In place of calculations or measurements, all entries below give a machine-learned model's estimate of what the named method would yield. Some random noise has been added.

For the Re (hcp)/SiGe(110) heterointerface hosting one P atom in place of a host Si atom (remark: an idealized interface), the segregation energy per dopant atom at the surrogate r2SCAN level of theory is -1.08 eV.
System: the Mo (bcc)/Si(001) heterointerface hosting C occupying one Si site (remark: an idealized interface); functional: surrogate r2SCAN; dopant segregation energy (best interface site relative to the semiconductor interior, negative if the interface is preferred): -0.5 eV.
The short answer is that the surrogate r2SCAN interface segregation energy for the amorphous HfO2/Si(001) interface with the Zn_Si substitutional defect (remark: an idealized interface; a learned potential made the glass) is -0.6 eV.
At the surrogate r2SCAN level, the minimum segregation energy (interface minus semiconductor interior, at the most favourable site) for a single Ru interstitial at the plane of contact between Ir (fcc) and Ge(001) (remark: an idealized interface) is -2.4 eV.
The surrogate r2SCAN segregation energy (best interface site versus semiconductor bulk, negative values favour pile-up) for P at a site normally held by Si located at the Si(110)/TiIr (relaxed from COD 1523519) boundary (remark: an idealized interface) is -0.78 eV.
The predicted segregation energy per dopant atom for the ZrW2 (relaxed from COD 1540828)/Si(110) heterointerface hosting an extra Cu atom between lattice sites (remark: an idealized interface), using surrogate r2SCAN, is -2.23 eV.
The surrogate r2SCAN functional places the best-site segregation energy (interface minus semiconductor interior) for the LaGe/Ge(001) heterointerface hosting As at a site normally held by Ge (remark: an idealized interface) at about -1.69 eV.
Going by surrogate r2SCAN, the dopant segregation energy for TiB on Si(001) with a single C atom replacing Si at the interface (remark: an idealized interface) should be -0.66 eV.
For the minimum segregation energy (interface minus semiconductor interior, at the most favourable site) for an extra Li atom between lattice sites placed at the Ta2C-on-Ge(111) interface (remark: an idealized interface), the surrogate r2SCAN value is about -0.4 eV.
Using surrogate r2SCAN, we find that the segregation energy per dopant atom for YB2 on Si(001) with Mg substituting for Si at the interface (remark: an idealized interface) is -2.8 eV.
Applied to an extra O atom between lattice sites at the buried interface of Y3Si5-covered SiGe(001) (remark: an idealized interface), surrogate r2SCAN gives the dopant segregation energy as -0.9 eV.
For one Na atom in an interstitial position located at the SiGe(110)/TiAl (L10) boundary (remark: an idealized interface), surrogate r2SCAN gives the segregation energy (final minus initial energy as the dopant leaves the semiconductor interior for the best interface site) as -1.60 eV.
If surrogate r2SCAN is used for In occupying one Si site at the plane of contact between Ta and Si(110) (remark: an idealized interface), the resulting interface segregation energy (referenced to the dopant inside the semiconductor, negative if the best interface site attracts it) is -1.2 eV.
Property: segregation energy; system: an extra Sc atom between lattice sites at the interface of Ge(110) with an overlayer of CaSi (CrB type) (remark: an idealized interface); surrogate r2SCAN value: -0.53 eV.
